Ti5ZnSb2 in I4/mcm by ML-r2SCAN meta-GGA (remark: without LO-TO splitting) => highest phonon wavenumber at q = 0 (without LO–TO splitting) 329 1/cm
La8CoGe4Pt3O24 in Pm, no. 6 by ML-r2SCAN+U (remark: without LO-TO splitting) => highest phonon wavenumber at q = 0 (without LO–TO splitting) 746 1/cm
rubidium bismuth tin chloride RbBiSn2Cl8 in P-1, no. 2 by ML-r2SCAN+rVV10 (remark: without LO-TO splitting) => highest phonon wavenumber at q = 0 (without LO–TO splitting) 267 1/cm
La3NbO7 in C2221 by ML-r2SCAN meta-GGA (remark: without LO-TO splitting) => highest phonon wavenumber at q = 0 (without LO–TO splitting) 807 1/cm
NdSbO4 in C2/c by ML-r2SCAN meta-GGA (remark: without LO-TO splitting) => highest phonon wavenumber at q = 0 (without LO–TO splitting) 732 1/cm
La2NiSnS6 in R-3 by ML-r2SCAN+U (remark: without LO-TO splitting) => highest phonon wavenumber at q = 0 (without LO–TO splitting) 340 1/cm
Pd3Ga intermetallic in Pm-3m, no. 221 by ML-r2SCAN meta-GGA (remark: without LO-TO splitting) => highest phonon wavenumber at q = 0 (without LO–TO splitting) 210 1/cm
zinc beryllium sulfide ZnBeS2 in I-42d, no. 122 by ML-r2SCAN meta-GGA (remark: without LO-TO splitting) => highest phonon wavenumber at q = 0 (without LO–TO splitting) 562 1/cm